formula, symmetry, functional, result
Ba2H2IBr, P4mm, ML-r2SCAN+rVV10 shifted to the HSE06 gap, real part of the refractive index for E ∥ c at 589 nm 2.02
Al5Sn2Y, Immm, ML-r2SCAN, CIELAB lightness 88.9
YLiTe2, P-3m1, ML-r2SCAN and PBEsol+U, birefringence 0.258
LaYGe, Pmmn, ML-r2SCAN, maximum plasma frequency 2.54 eV